BL YPI; ML-r²SCAN+rVV10 (remark: this method failed a lab check); work of separation W$_{sep}$: 0.237 J/m2
K3TlCe2Se6 (space group C2/m); ML-r²SCAN and r²SCAN+rVV10; high-frequency dielectric constant ε$_∞$: 7.06
amorphous Si96Fe4 oxynitride with 50% N; ML-r2SCAN (remark: a learned potential made the glass); ε$_s$: 6.44
Y$_4$Cu$_9$Si$_5$ (space group R$\bar{3}$m), (11$\bar{2}$0) face; ML-r2SCAN; r2SCAN-calculated adsorption energy E$_{ads}$ for NH$_3$: -1.27 eV
tetragonal AgAlSe$_2$(101)/cubic Rb$_2$SnCl$_6$(110) stack; ML-r²SCAN+rVV10 (remark: this method failed a lab check); W$_{sep}$: 0.34 J/m2
silver thioaluminate (space group I$\bar{4}$2d), pair of Ag_Al and Al_Ag antisite defects, charge: 0; ML-r2SCAN; antisite pair formation energy (nearby sites): 2.10 eV
Cs$_3$GaBi$_2$ (space group Ibam); ML-r²SCAN+rVV10; hole effective mass m$_p$*: 1.12 m0
La$_{25}$Si$_{13.5}$O$_{55.3}$N$_{6.1}$ glass; an ML model of a learned potential; ρ$_{mass}$: 5.25 g/cm^3
Sr$_3$SbP (space group Cmcm); ML-r²SCAN+rVV10; predicted bandgap energy: 0.75 eV
amorphous Si58B31Ti11 oxide; ML-r2SCAN (remark: a learned potential made the glass); ε$_s$: 4.27
WCo6Al (space group Fm-3m); ML-r2SCAN; heat of formation: 0.03 eV per atom
Ca2MnPt7P3 (space group I-4m2), (114) surface; ML-r2SCAN; surface formation energy: 1.31 J/m2
Si$_{26.8}$Y$_{12.6}$O$_{36.3}$N$_{24.2}$ glass; ML-r2SCAN (remark: a learned potential made the glass); formation energy: -2.40 eV per atom
Rb$_4$Dy$_4$SnPb$_3$S$_{12}$ (space group C2/m); ML-G0W0 with spin-orbit coupling (remark: 4f levels left out); predicted bandgap energy: 2.33 eV
CdScAlS$_4$ (space group Imma); ML-r2SCAN; bulk modulus B$_0$: 81 GPa
single-layer WSi$_2$N$_4$ contacted by Ru(0001); ML-r²SCAN+rVV10 with HSE06 band edges (remark: this method failed a lab check); electron Schottky barrier: 0.99 eV
Sr6AgAs6Au (space group P4/mmm); ML-r²SCAN+rVV10; predicted bandgap energy: 0.00 eV
Ir(111)/La$_2$SiO$_5$($\bar{1}$01) (X1 oxyorthosilicate structure) stack; ML-r²SCAN+rVV10 (remark: this method failed a lab check); W$_{sep}$: 1.17 J/m2
Zn-Si-Nb-O glass (cation ratio Zn:Si:Nb = 52:40:8); ML-r²SCAN with HSE06's shift (remark: a learned potential made the glass; this method failed a lab check); predicted E$_g$ (Tauc): 4.33 eV
In0.5625Al0.4375As/Al0.25Ga0.75Sb on In0.55Ga0.45As(110); ML-HSE06 with spin–orbit coupling (remark: this method failed a lab check); conduction band offset (Al$_{0.25}$Ga$_{0.75}$Sb relative to In$_{0.5625}$Al$_{0.4375}$As): 0.35 eV
Sc$_3$AsS$_6$ (space group Cmc2$_1$); ML-r2SCAN; predicted bandgap energy: 1.52 eV
amorphous Al65P35 oxide; ML-r²SCAN+rVV10 (remark: a learned potential made the glass); elastic modulus (E): 95 GPa
YTi$_3$Rh$_4$ (space group R$\bar{3}$m); ML-r2SCAN; predicted bandgap energy: 0.00 eV
Ti$_2$NbSb$_2$ (space group P$\bar{3}$m1), (0001) face; ML-r2SCAN; surface formation energy: 0.63 J/m2
Ba$_8$Na$_3$Nb$_3$As$_5$Cl$_{19}$ (space group P$\bar{1}$); ML-r²SCAN+rVV10; effective mass of electrons: 3.3 m0
KWRuO$_4$ (space group Imma); ML-r²SCAN+U; heat of formation: -1.63 eV per atom
Ba$_3$CoN$_3$ (space group P6$_3$/m); ML-r2SCAN; predicted bandgap energy: 0.00 eV
Zn2Sn2As3P (space group C2), Dy on Zn's site, in the growth that favours it most; ML-r²SCAN+rVV10 with HSE06 band edges (remark: further charges may be stable); formation energy with the Fermi level at midgap: 2.13 eV
β-Al1.25Ga0.75O3/β-Al1.25In0.5Ga0.25O3 on β-In0.25Ga1.75O3(010); an ML model of a dielectric-dependent hybrid with spin–orbit coupling (remark: this method failed a lab check); conduction band offset (β-Al$_{1.25}$In$_{0.5}$Ga$_{0.25}$O$_3$ relative to β-Al$_{1.25}$Ga$_{0.75}$O$_3$): -0.77 eV
Ti$_{13}$AlNi$_6$ (space group R$\bar{3}$m), (0001) face; ML-r²SCAN+rVV10; vacuum work function: 3.70 eV
MgIrPdSn (space group F$\bar{4}$3m); ML-r2SCAN; predicted bandgap energy: 0.00 eV
SrNb$_4$O$_{11}$ (space group P6$_3$22); ML-r2SCAN; κ$_L$ (avg., isotopically pure, 300 K, r2SCAN-BTE): 1.80 W/(m K)